Estimates, from a fitted model

Columns: ML-estimated elastic constant C44 [GPa]; ML-estimated incompressibility [GPa]
GeAu | 30.3 95
Sn3Te | 18.8 43.9
ErSb2PbBr15 | 6.2 11.3
Ta0.4W0.6 | 107 264
Cl9GaK2Pd | 5.5 13.5
RbCuF3 | 28.0 48.5
Ba0.2Mg0.8CO3 | 33.4 90
Te0.75S0.25 | 25.1 19.2
ScSi2Sn | 52 83
Sr(BrO3)2 | 17.0 31.9
Hf0.2Si0.8ClC0.43 | 10.4 25.8
NaGaS2 | 21.4 36.0
Ho2S2O7 | 41.0 90
CsKF2 | 9.3 28.5
Cs3FeI5 | 4.70 11.0
K5Hg2F4Cl5 (I4/mcm, no. 140) | 7.2 24.1
In0.48Ta0.52 (P6/mmm, no. 191) | 60 139
Ru0.5W0.5O3 | 36.7 61
Ti0.95Nb0.05C0.98 (Fm-3m, no. 225) | 182 244
Cu0.95Pt0.05 | 72 150
Nb0.2V0.8C0.964 | 196 291
Ti0.99P0.01O2 | 102 210
Nb0.04Zr0.96C0.94 (Fm-3m) | 160 221